WSi3 on amorphous Al2O3 by ML-r2SCAN (remark: a learned potential made the glass; this method failed a lab check) -> gate electrode EWF 4.19 eV
crystalline PtZrN2 on amorphous HfSiO4 by ML-r2SCAN (remark: a learned potential made the glass; this method failed a lab check) -> gate electrode EWF 4.56 eV
TiSi–a-HfSiO₄ interface by ML-r2SCAN (remark: a learned potential made the glass; this method failed a lab check) -> gate electrode EWF 4.05 eV
crystalline Ti₃Hf–a-ZrO₂ interface by ML-r2SCAN (remark: a learned potential made the glass; this method failed a lab check) -> gate electrode EWF 3.55 eV
crystalline YZrN2 on amorphous ZrO2 by ML-r2SCAN (remark: a learned potential made the glass; this method failed a lab check) -> gate electrode EWF 3.41 eV
FeIr on amorphous ZrO2 by ML-r2SCAN (remark: a learned potential made the glass; this method failed a lab check) -> gate electrode EWF 4.61 eV
SnFe on amorphous Al2O3 by ML-r2SCAN (remark: a learned potential made the glass; this method failed a lab check) -> gate electrode EWF 4.49 eV
GaW–a-HfO₂ interface by ML-r2SCAN (remark: a learned potential made the glass; this method failed a lab check) -> gate electrode EWF 3.94 eV
largely disordered Nb₃Ta–a-Al₂O₃ interface, with 2 O/nm² at the interface by ML-r2SCAN (remark: a learned potential made the glass; this method failed a lab check) -> gate electrode EWF 3.92 eV
crystalline Mo₃Zr–a-Al₂O₃ interface, with 4.5 O/nm² at the interface by ML-r2SCAN (remark: a learned potential made the glass; this method failed a lab check) -> gate electrode EWF 4.16 eV
crystalline VTiN₂–a-HfO₂ interface, with 2 O/nm² at the interface by ML-r2SCAN (remark: a learned potential made the glass; this method failed a lab check) -> gate electrode EWF 4.72 eV
crystalline W₃TaC₄–a-ZrO₂ interface by ML-r2SCAN (remark: a learned potential made the glass; this method failed a lab check) -> gate electrode EWF 4.04 eV
crystalline RuZrN2 on amorphous Al2O3 by ML-r2SCAN (remark: a learned potential made the glass; this method failed a lab check) -> gate electrode EWF 3.60 eV
ZrOs on amorphous HfO2 by ML-r2SCAN (remark: a learned potential made the glass; this method failed a lab check) -> gate electrode EWF 3.63 eV
PdW–a-HfO₂ interface, with 2 O/nm² at the interface by ML-r2SCAN (remark: a learned potential made the glass; this method failed a lab check) -> gate electrode EWF 4.51 eV
Pd3Hf on amorphous SiO2 by ML-r2SCAN (remark: a learned potential made the glass; this method failed a lab check) -> gate electrode EWF 4.26 eV
Pt₃Sr–a-Al₂O₃ interface by ML-r2SCAN (remark: a learned potential made the glass; this method failed a lab check) -> gate electrode EWF 3.78 eV
crystalline AlHf–a-Al₂O₃ interface, with 4.5 O/nm² at the interface by ML-r2SCAN (remark: a learned potential made the glass; this method failed a lab check) -> gate electrode EWF 3.51 eV
HfIr–a-HfO₂ interface by ML-r2SCAN (remark: a learned potential made the glass; this method failed a lab check) -> gate electrode EWF 3.75 eV
Zn3Sb on amorphous HfO2 by ML-r2SCAN (remark: a learned potential made the glass; this method failed a lab check) -> gate electrode EWF 3.92 eV
largely disordered CaPd on amorphous HfO2 by ML-r2SCAN (remark: a learned potential made the glass; this method failed a lab check) -> gate electrode EWF 3.41 eV
crystalline Ru3Ta on amorphous HfO2 by ML-r2SCAN (remark: a learned potential made the glass; this method failed a lab check) -> gate electrode EWF 4.24 eV
crystalline W3MoN4 on amorphous HfO2 with 2 O/nm² between them by ML-r2SCAN (remark: a learned potential made the glass; this method failed a lab check) -> gate electrode EWF 4.54 eV
Mo₃La–a-ZrO₂ interface by ML-r2SCAN (remark: a learned potential made the glass; this method failed a lab check) -> gate electrode EWF 3.59 eV